{"compound": "Sc4SSe", "space_group": "C2/c, monoclinic", "method": "ML-r2SCAN", "highest plasma frequency [eV]": 2.3}